crystal & space group & theory & remark & result \\
\hline
F-43m LiAlGe(100) on P4/nbm BaAl2Te4(100) & - & ML-r²SCAN+rVV10 & this method failed a lab check & work of separation 0.57 J/m² \\
Na3La2YS6 & P-31m & ML-DFT-r2SCAN & - & hole mass 1.63 m_e \\
amorphous yttrium aluminum tantalum oxide (Y0.5Al0.43Ta0.07O1.57) & - & ML-DFT-HSE06 & a learned potential made the glass & predicted gap with tail states 5.17 eV \\
a-Ge-Se-S-Sb (30 at.% Se, 19 at.% S and 5 at.% Sb, balance Ge) & - & ML-r²SCAN with HSE06's shift & a learned potential made the glass; this method failed a lab check & predicted Tauc gap 0.83 eV \\